Machine-learned estimates follow: all values approximate what the named method would give, and none is a calculation or measurement. Some random noise has been added.

The ML-estimated r2SCAN result for the impurity-modified work of separation of Cd(0001) on Al2O3(100) (β-gallia structure) with 11.2 atoms of C per square nanometre where the two meet (remark: not checked against measurements) is 0.1 J/m2.
In ML-estimated r2SCAN, the relaxed interfacial work of separation associated with Ta(110) on TiSi2(010) (C54 structure) with 8.4 O atoms per square nanometre where the two meet (remark: not checked against measurements) is 1.69 J/m².
The ML-estimated r2SCAN value of the interfacial work of separation (both surfaces relaxed, impurity retained by the one that binds it more strongly) for the CuPd(110)/rhombohedral perovskite-type LaAlO3(10-14) boundary decorated with H impurities at 7.4e14 cm⁻² (remark: not checked against measurements) is about 0.8 J/m².
The ML-estimated r2SCAN result for the relaxed work of separation of an interface holding an amount of F equivalent to 0.81 ML between Cr(110) and YOF(0001) (rhombohedral oxyfluoride structure) (remark: not checked against measurements) is 0.4 J/m2.
Using ML-estimated r2SCAN, we find that the relaxed work of separation (impurity left on the energetically preferred surface) for an interface holding an amount of Ti equivalent to 0.14 ML between Cu(111) and Ti-ended Ti5Si3(10-11) (Mn5Si3 structure) (remark: not checked against measurements) is 3.23 J/m².
The table lists the ML-estimated r2SCAN work of adhesion (energy per area to part the interface into relaxed surfaces, leaving the impurity where the energy is lower) for baddeleyite-type ZrO2(001) covered first with B at an areal density of 1.9 nm^-2 and then with Bi(0001) (remark: not checked against measurements) as 0.2 J/m².
Based on ML-estimated r2SCAN+rVV10, the relaxed work of adhesion for Li(110) on B-ended aluminium diboride-type TiB2(0001) with 6.3 atoms of Mg per square nanometre trapped beneath the film (remark: this method has passed no lab check, and failed one on pairs that react) is estimated at 3.21 J/m².
The predicted relaxed adhesion energy (work per area to split the interface, minimized over which surface keeps the impurity) for Co(0001) deposited over 0.53 ML of Cl on Y2SiO5(001) (X2 oxyorthosilicate structure) (remark: this method failed a lab check: a work of adhesion's change between two substrates), using ML-estimated r2SCAN+rVV10, is about 0.54 J/m².
For the interface between Mo(110) and TaN-ended ε-Fe2N-type Ta2N(11-21) containing H at an areal density of 8.8 nm^-2 (remark: not checked against measurements), the relaxed film-substrate work of separation at the ML-estimated r2SCAN level of theory is 3.13 J/m2.
Result for In(101) deposited over 1.4e15 atoms/cm² of Cl on TaN(110) (rock salt structure) (remark: this method has passed no lab check, and failed one on pairs that react), ML-estimated r2SCAN+rVV10 level, relaxed separation work: 2.1 J/m2.
For the relaxed separation work of a layer of Ni(111) on a substrate of Hf-ended orthorhombic perovskite-type SrHfO3(101) with Si at 13.6 atoms per nm² sandwiched between them (remark: not checked against measurements), ML-estimated r2SCAN yields about 0.58 J/m².
With ML-estimated r2SCAN+rVV10, the interfacial work of separation for Cr(110) in contact with NbB(111) (CrB structure) across an interface containing 6.5e14 F atoms per square centimetre (remark: this method has passed no lab check, and failed one on pairs that react) is about 1.9 J/m².
ML-estimated r2SCAN+rVV10 | the interface between Ag(111) and LaOBr(001) (matlockite structure) containing a sheet density of 4.7e14 Mn atoms per cm² (remark: this method failed a lab check: a work of adhesion's change between two substrates) | relaxed interfacial work of separation | 0.55 J/m²
In this work, the relaxed work of separation (cost per unit area of detaching the film, with the impurity on the more favourable face) for the Cu(111)/TiSi-ended Mn5Si3-type Ti5Si3(0001) interface after the addition of F impurities at 1.0e15 cm⁻² (remark: this method has passed no lab check, and failed one on pairs that react) at the ML-estimated r2SCAN+rVV10 level is 0.8 J/m².
Next is Pb(111) on La2SiO5(100) (X1 oxyorthosilicate structure) with 5.7 atoms/nm² of O trapped beneath the film (remark: this method failed a lab check: a work of adhesion's change between two substrates), where ML-estimated r2SCAN+rVV10 puts the work of separation at 0.9 J/m².
The ML-estimated r2SCAN result for the separation energy per unit area (after relaxation, impurity kept on the side that minimizes the energy) of CrB-type VB(111) coated with Pd(111), with 6.7e14 atoms/cm² of C at the boundary (remark: not checked against measurements) is 3.0 J/m².
In the ML-estimated r2SCAN description of the RuAl(110)/W-ended tungsten carbide-type WC(0001) interface with an amount of Cl equivalent to 0.21 ML (remark: not checked against measurements), the relaxed separation work is 1.02 J/m2.
